formula; functional; remark; work of separation [J/m²]
Zn(0001) deposited on quartz-structured GeO2(0001); ML-r2SCAN+rVV10; this method failed a lab check; 0.33
CuPd(110) on HfC(001) (rock salt structure); ML-r2SCAN+rVV10; this method failed a lab check; 2.85
CuPd(110) deposited on Al-terminated Ti2AlN(0001); ML-r2SCAN+rVV10; this method failed a lab check; 3.97
TiAl(101) deposited on B-terminated ZrB2(0001); ML-r2SCAN+rVV10; this method failed a lab check; 5.51
CuPd(110) on ReB2(10−10) (rhenium diboride structure); ML-r2SCAN+rVV10; this method failed a lab check; 4.23
Ni(111) on HfN(001) (rock salt structure); ML-r2SCAN+rVV10; this method failed a lab check; 3.69
Ta(110) deposited on MgCO3(10−14); ML-r2SCAN+rVV10; this method failed a lab check; 0.81
Au(111) deposited on B-terminated AlB2(10−14); ML-r2SCAN+rVV10; this method failed a lab check; 2.41
Co(0001) deposited on YB6(111); ML-r2SCAN+rVV10; this method failed a lab check; 2.84
Ru(0001) deposited on β-gallia-structured Ga2O3(010); ML-r2SCAN+rVV10; this method failed a lab check; 2.42
Re(0001) on CeO2(110) (fluorite structure); ML-r2SCAN+rVV10; this method failed a lab check; 1.93
CuZn(110) deposited on graphite-structured C(0001); ML-r2SCAN+rVV10; this method failed a lab check; 0.38